Machine-learning estimates for known or invented materials (not first-principles results)

With ML-r2SCAN+rVV10, we obtain for orthorhombic Ba3TbBi3 in Cmce a c-axis electron effective mass of 0.63 m₀. Calculations on LaZn5/Si (110), with Sb segregated at the interface with ML-r2SCAN with HSE06 band edges (remark: this method failed a lab check) yield a Schottky barrier to the valence band of 0.73 eV. With ML-r2SCAN+U, we obtain for BaMoCrO6 in R3 a valence-band density-of-states effective mass of 7.1 m₀. Calculations on Cd9Hg2Se10S in C2/c with ML-r2SCAN+rVV10 yield a Young's modulus (Y) of 37.3 GPa. With ML-r2SCAN shifted to the HSE06 gap, we obtain for monoclinic SrCa7La14SnO30 in P21 a birefringence at 589 nm of 0.0213. With ML-DFT (r2SCAN), we obtain for tetragonal Y6Ga24Ag3SbPt5 in P4/mmm a −ε′/ε″ (633 nm) of 0.11. With ML-r2SCAN+rVV10 with HSE06 band edges, we obtain for the cubic ZnS (110)/tetragonal Ba2ZrO4 (001) heterointerface, coincidence cell 2 a CBO (ZnS relative to Ba2ZrO4) of -0.71 eV. Calculations on tetragonal Gd6Mg6In3Pd4Ru6 in P4/m with ML-DFT (r2SCAN) yield an imaginary part of the dielectric constant due to interband transitions at 0.75 eV of 45.9. Calculations on Ba4RhTi3O12 in C2/m with ML-hybrid DFT (HSE06) yield a reflectivity below the band gap of 0.154. With ML-DFT (r2SCAN), we obtain for tetragonal SrLaGa4Ru5 in P42nm a transverse sound velocity of 2.30 km s⁻¹. Calculations on amorphous B72Ta15Fe5H8 at 2.452 g/cm³ with ML-r2SCAN+rVV10 (remark: a learned potential made the glass) yield an average bond length of 1.929 Å. Calculations on tetragonal MgGa2FeIr2Al2 in P-4m2 with ML-DFT (r2SCAN) yield an asymptotic Curie temperature of -273 K. With ML-DFT (r2SCAN), we obtain for Ba2RaAs2O8 in R-3m a single-crystal elastic constant C12 of 50 GPa. Calculations on a Mg-on-Ga antisite defect (Mg(Ga)) in monoclinic Mg3Ga2P4 in C2/c (Δμ at the growth limit of lowest defect ΔHf) with ML-r2SCAN with HSE06 band edges (remark: further charges may be stable) yield a defect formation energy of the -1 charge state for EF at the valence band edge of 1.30 eV. With ML-DFT (r2SCAN), we obtain for monoclinic Co2Ni8Si in C2/m a Fermi-level spin polarization of -60 %. Calculations on Y3Mg4Al6Sn6 in P6/mmm with ML-DFT (r2SCAN) yield an imaginary dielectric function ε2(633 nm) of 31.3.